Neural-network predictions for possibly hypothetical materials (not first-principles results):

ML-r²SCAN+U predicts that the point defect $\mathrm{V_{O}}^{0}$ in TlCoPO$_{4}$ (No. 9) (O-rich conditions) has a formation enthalpy of 4.50 eV.
ML-r²SCAN+rVV10 predicts that Pbcn Mo2C(010) on P-6m2 NbN(10-10) (remark: this method failed a lab check) has an ideal work of separation (W$_{sep}$) of 3.59 J m⁻².
ML-r²SCAN+rVV10 with HSE06 band edges predicts that Au(111) on SrIn$_{2}$P$_{2}$(0001) (remark: this method failed a lab check) has a Schottky barrier Φ$_{n}$ of 0.98 eV.
ML-r²SCAN gives SmRh4B4 (Pmm2) a ħω_p of 2.84 eV.
ML-r²SCAN+rVV10 with HSE06 band edges gives the point defect $\mathrm{C_{P}}$ in Li$_{3}$Ga$_{2}$P$_{3}$ (No. 11) (remark: further charges may be stable) an E(1-/0) - E$_{VBM}$ of 0.05 eV.
ML-HSE06 + SOC gives the In$_{0.375}$Ga$_{0.625}$As$_{0.25}$Sb$_{0.75}$/In$_{0.375}$Al$_{0.625}$As$_{0.6875}$P$_{0.3125}$ interface on a (001) InP$_{0.5}$Sb$_{0.5}$ substrate (remark: this method failed a lab check) a conduction band offset ΔE$_{c}$ (positive if lower in the first layer) of 0.31 eV.
ML-r²SCAN predicts that glassy Al–Sc–Si–O–N (13.7 at.% Al, 13.7 at.% Sc, 12.9 at.% Si, 44.7 at.% O and 14.9 at.% N) (remark: a learned potential made the glass) has an energy of formation of -2.73 eV atom⁻¹.
ML-r²SCAN+rVV10 with HSE06 band edges gives Na(110) on InGaP$_{2}$(100) [zincblende (110)] (remark: this method failed a lab check) a Schottky barrier Φ$_{n}$ of 0.80 eV.
ML-r²SCAN predicts that LaNiIr (C2/m) has a ħω_p of 2.79 eV.
ML-HSE06 gives C2H6NaS3PSe (P21/c) a predicted electronic band gap of 3.75 eV.
ML-r²SCAN gives CaY$_{3}$Mn$_{2}$Al$_{10}$Fe$_{6}$ (No. 129) an elastic shear modulus of 59 GPa.
ML-r²SCAN+rVV10 with HSE06 band edges predicts that P63mc ZnO(10-10) on P-4m2 AlGaAs2(100) [zincblende (110)], fit 2 has a valence band offset ΔE$_{v}$ (positive if lower in the substrate) of -2.11 eV.
ML-r²SCAN predicts that Mg5PdIn2 (Pbam) has a ħω_p of 5.61 eV.
ML-r²SCAN+rVV10 predicts that C16H16HgN2O8Mn2 (P-1) has a formation energy of -0.46 eV atom⁻¹.
ML-r²SCAN+rVV10 gives hexagonal MoTe$_{2}$(0001) on a GdScO$_{3}$(001) substrate (remark: this method failed a lab check) an ideal work of separation (W$_{sep}$) of 0.42 J m⁻².
ML-r²SCAN predicts that NaMgScF$_{6}$ (No. 163) has an electron effective mass of 30 mₑ.
ML-r²SCAN predicts that SrCaCu$_{4}$Ge$_{2}$ (No. 6) has a plasma energy ħω_p (r2SCAN) of 3.70 eV.
ML-HSE06 + SOC gives AlAs/GaAs0.4375P0.5625 on GaAs(001) (remark: this method failed a lab check) a valence band offset ΔE$_{v}$ (positive if lower in the second layer) of -0.43 eV.
ML-r²SCAN+rVV10 with HSE06 band edges predicts that the point defect $\mathrm{Au_{Hg}}$ in HgZn$_{2}$Se$_{3}$ (No. 9) (Δμ at the growth limit of lowest defect ΔH$_{f}$) (remark: further charges may be stable) has a defect formation energy with E$_{F}$ halfway between the VBM and CBM of 0.84 eV.
ML-r²SCAN gives GaP(110) with an IrO$_{2}$ overlayer an energy per unit interface area of -2.63 J m⁻².
ML-r²SCAN+rVV10 predicts that monolayer PtS2 on AuIn2(111) has a work of adhesion W$_{adh}$ for rigid separation of 0.61 J m⁻².
ML-r²SCAN with HSE06's shift predicts that glassy Ta–Ti–P–O (14.3 at.% Ta, 8.6 at.% Ti, 6.9 at.% P and 70.2 at.% O) (remark: a learned potential made the glass; this method failed a lab check) has a predicted Tauc bandgap E$_{g}$ of 4.36 eV.
ML-r²SCAN with HSE06 band edges predicts that Si(001) with a Hf$_{2}$Ga$_{3}$ overlayer, with segregated Y (remark: this method failed a lab check) has a Schottky barrier Φ$_{n}$ of 0.25 eV.
ML-r²SCAN+U+rVV10 gives LiC$_{8}$O$_{4}$F$_{4}$·4H$_{2}$O (No. 2) a hole eff. mass of 13.5 mₑ.
ML-r²SCAN predicts that PdTa$_{3}$Zr$_{12}$ (No. 123) has a formation energy of 0.01 eV atom⁻¹.
ML-r²SCAN predicts that Y4HfP5 (I4/mmm) has a predicted electronic band gap of 0.00 eV.
ML-r²SCAN+rVV10 predicts that the BaCdTe$_{2}$(001) surface (No. 62) (from the bulk band edges) has a valence band maximum below the vacuum level of 5.39 eV.
ML-r²SCAN predicts that the (12-1) surface of KGa3O4 (P21/c) has a valence band maximum below the vacuum level of 4.74 eV.
ML-r²SCAN+rVV10 predicts that the (010) surface of Li2B2Se5 (Cmcm) (from the bulk band edges) has a valence band maximum below the vacuum level of 5.76 eV.
an ML model of the study of a defect (r²SCAN, against HSE06's band edges) predicts that Sb on Lu's site in LuSbO4 (C2/c) (remark: further charges may be stable) has a defect formation enthalpy at mid-gap E$_{F}$ under the growth conditions most favourable to the defect of 0.18 eV.
ML-r²SCAN+rVV10 predicts that Sr(111) on LiYF4(112) (scheelite structure) (remark: this method failed a lab check) has a separation work of 0.52 J m⁻².
ML-r²SCAN+rVV10 gives a stack of two NbIrTe$_{4}$ monolayers (remark: this method failed a lab check) a work of adhesion (W$_{ad}$) of 0.364 J m⁻².